Surrogate-model predictions

crystal; theory; remark; work of separation [J/m²]
I4/mmm In (101) on top of P-42_1c Pd4S (001); surrogate r2SCAN+rVV10; -; 3.1
P4/mmm NbRu (111) on top of F-43m ScPtSb (110); surrogate r2SCAN+rVV10; this method failed a lab check: work of separation; 3.2
P4/mmm CuAu (110) on top of P-6m2 TaN (10-10); surrogate r2SCAN+rVV10; -; 1.5
P-6m2 ZrTe (11-20) on top of Fm-3m Co2MnSi (110); surrogate r2SCAN+rVV10; -; 2.3
Fm-3m Co2FeAl (110) on top of Im-3m Ta (100); surrogate r2SCAN+rVV10; -; 4.2
P6_3/mmc V2GaC (0001) on top of Pm-3m Ca3SnO (110); surrogate r2SCAN+rVV10; this method failed a lab check: work of separation; 1.6
I4/mmm ZrAl3(001) on I-42d AgAlSe2(101); surrogate r2SCAN+rVV10; this method failed a lab check: work of separation; 1.4
C2/m Ni3Sn4(100) on R-3m RbHoSe2(10-11); surrogate r2SCAN+rVV10; this method failed a lab check: work of separation; 0.9
Pm-3m YPt3 (100) on top of Pbca ZnSb (010); surrogate r2SCAN+rVV10; this method failed a lab check: work of separation; 2.7
I4/mmm WSi2 (101) on top of I4/mmm SrGa4 (101); surrogate r2SCAN+rVV10; -; 2.2
Fm-3m Yb (110) on top of P6_222 NbSi2 (10-10); surrogate r2SCAN+rVV10; -; 2.5
C2/m TaAs2(20-1) on I4/mmm In(001); surrogate r2SCAN+rVV10; -; 1.4
P4/mmm CuAu(110) on C2/c Cu6Sn5(110); surrogate r2SCAN+rVV10; -; 2.2
P6/mmm ZrB2 (10-11) on top of Fm-3m Ag (110); surrogate r2SCAN+rVV10; -; 2.2
In (101) on a Pd-terminated PdCoO2 (0001) (delafossite type) substrate; surrogate r2SCAN+rVV10; this method has passed no lab check, and failed one on pairs that react; 3.6
Pm-3m HoTl (100) on top of Im-3m Na (100); surrogate r2SCAN+rVV10; -; 1.1
I4/mmm Pt2Si (112) on top of P-6m2 MoP (10-11); surrogate r2SCAN+rVV10; -; 3.2
R-3m KErTe2 (0001) on top of I4/mmm Ca4As2O (101); surrogate r2SCAN+rVV10; -; 0.8
I41/amd Sn(110) on P6/mmm FeSn(20-21); surrogate r2SCAN+rVV10; -; 1.8
Zr (0001) on a LiNbO3 (11−20) (lithium niobate type) substrate; surrogate r2SCAN+rVV10; this method failed a lab check: a work of adhesion's change between two substrates; 2.9
P-6m2 ZrTe (10-11) on top of I4/mmm VNi3 (001); surrogate r2SCAN+rVV10; -; 3.3
Pnma ZrGe (010) on top of Pna2_1 ZnGeN2 (010); surrogate r2SCAN+rVV10; this method failed a lab check: work of separation; 2.3
Pm-3m CsAu (110) on top of Fm-3m SrS (100); surrogate r2SCAN+rVV10; -; 0.4
P63/mmc Ti3SiC2(0001) on Pm-3m TbMg(111); surrogate r2SCAN+rVV10; -; 3.4
Pmc21 AlInN2(010) [wurtzite (10-10)] on P-3m1 ZrS2(0001); surrogate r2SCAN+rVV10; -; 0.6
I4/mmm TiAl3 (112) on top of P6_3/mmc NiAs (10-10); surrogate r2SCAN+rVV10; -; 2.2
Fm-3m HfN(100) on Fm-3m MnO(100); surrogate r2SCAN+rVV10; this method failed a lab check: work of separation; 3
R-3c Ti2O3 (11-20) on top of P6_3/mmc NbSe2 (0001); surrogate r2SCAN+rVV10; -; 0.8
Pm-3m Sc3InN (100) on top of Fm-3m VH2 (111); surrogate r2SCAN+rVV10; -; 2.1
Pm-3m TiIr3 (111) on top of P-31m PbSb2O6 (11-20); surrogate r2SCAN+rVV10; this method failed a lab check: work of separation; 2.6
Pm-3m YAg(100) on P-6m2 LiPd(10-10); surrogate r2SCAN+rVV10; -; 3.3
Cmcm V2B3 (010) on top of R-3m Ge4As2Te7 (0001); surrogate r2SCAN+rVV10; this method failed a lab check: work of separation; 2.4